At the ML-r2SCAN with HSE06 band edges level, substitutional Mg on the La site (Mg$_{La}$) in Cd$_2$LaSbO$_6$ [No. 14] (at the chemical potential limit most favorable to the defect) (remark: further charges may be stable) shows a formation energy (E$_F$ = E$_g$/2) of 1.27 eV.

According to ML-r2SCAN with HSE06 band edges, substitutional Al on the Hf site (Al$_{Hf}$) in Hf$_3$SnO$_8$ [No. 3] (at the chemical potential limit most favorable to the defect) (remark: further charges may be stable) has a formation energy (E$_F$ = E$_g$/2) of 1.03 eV.

According to ML-r2SCAN with HSE06 band edges, substitutional Cl on the O site (Cl$_{O}$) in Al$_4$CO$_4$ [No. 36] (at the chemical potential limit most favorable to the defect) (remark: further charges may be stable) has a formation energy (E$_F$ = E$_g$/2) of 1.13 eV.

At the ML-r2SCAN with HSE06 band edges level, interstitial Ti (Ti$_{i}$) in Mg$_2$TaN$_3$ [No. 12] (at the chemical potential limit most favorable to the defect) (remark: further charges may be stable) shows a formation energy (E$_F$ = E$_g$/2) of 2.62 eV.